To the reader: each result here is what a machine-learned model estimates the named functional would give, not a calculation or measurement. Some random noise has been added.

The trap binding energy (last interstitial only, all species neutral, positive if trapped) that ML-predicted HSE06 assigns to the Li interstitial attached to a complex of one vacancy and one Sb on adjoining lattice sites in Si-I is 1.37 eV.
For the vacancy-centred Sb3V cluster in diamond-cubic Ge (Fd-3m) (remark: all defects neutral), we find the ML-predicted HSE06 total binding energy to be 4.6 eV.
Applied to the defect in Ge made by adding the Cu interstitial to a monovacancy with three Zn substituted in its first shell, ML-predicted HSE06 gives the sequential binding energy (energy with which the preformed neutral cluster holds one further neutral interstitial) as about 1.6 eV.
The value we adopt for the ML-predicted HSE06 total vacancy-dopant binding energy of the vacancy-centred SnPV cluster in germanium (remark: all defects neutral) is 2.2 eV.
ML-predicted HSE06 puts the interstitial trapping energy (energy before capture minus energy after, neutral charge states throughout) for a single Co interstitial trapped by a cluster of four N substituted next to a vacancy in Ge at 0.4 eV.
At the ML-predicted HSE06 level, the cumulative binding energy for the P3AlV complex in diamond-cubic Ge (Fd-3m) (remark: all defects neutral) is 4.76 eV.
Applied to Ag on Ge's site next to interstitial N in diamond-cubic Ge (Fd-3m), ML-predicted HSE06 gives the Eb (neutral pair from neutral constituents, positive = bound) as 0.75 eV.
As for a pair made of substitutional Be and substitutional Br (Be(Ge)–Br(Ge)) in α-germanium, the association energy (positive = bound) for neutral defects with ML-predicted HSE06 comes out at 2.04 eV.
Modelling silicon-site iron next to germanium-site tin in zinc-blende SiGe (compositionally ordered alloy) with ML-predicted HSE06, one finds that the pairing energy for neutral pair from neutral constituents (energy cost of separating the pair) is 0.33 eV.
We consider the Cuᵢ–W(Si) pair in zinc-blende SiGe (ordered alloy phase), for which the ML-predicted HSE06 Eb (neutral defects, energy released on pairing) is 1.8 eV.
Modelling Ag at an interstitial site bound to a vacant site bordered by three B in substitutional positions in Si (remark: all defects neutral) with ML-predicted HSE06, one finds that the binding energy of the added interstitial is about 4.2 eV.
For diamond-cubic Ge containing the Au interstitial attached to a vacancy whose nearest neighbours include three Se, the incremental binding energy (separate cluster and interstitial minus the combined complex, all neutral) at the ML-predicted HSE06 level of theory is 2.5 eV.
Method: ML-predicted HSE06; property: pairing energy (neutral defects, positive if bound); structure: the complex formed by a monovacancy and Mn at a substitutional site in diamond cubic Si (Fd-3m); value: about 2.1 eV.
